These calculated values have been blurred a little, so none is exact

We ran approximate HSE06 on Al on Ti's site next to Nb on Ti's site in antiferrodistortive SrTiO3 (remark: sensitive to the host's soft mode; the perfect host can distort, which the reference lacks) and found that its pair binding energy for a Fermi level at the host's own trapped hole's level is -0.09 eV.

We ran approximate HSE06 on Hf in place of one Si atom next to S on the O site in α-quartz SiO2 (P3221) and found that its binding energy at E_F = mid-gap is 0.23 eV.

We ran approximate HSE06 on Se on Si's site next to Te on Si's site in diamond cubic Si (Fd-3m) and found that its binding energy (positive if they attract) (Se_Si(+1) + Te_Si(+1) → Se_Si–Te_Si(+2)) is 1.45 eV.

When the nearest-neighbour configuration of the H interstitial and a single C atom replacing O in β-Ga2O3 (C2/m) is calculated with approximate HSE06, the binding energy for all-neutral constituents is 1.69 eV.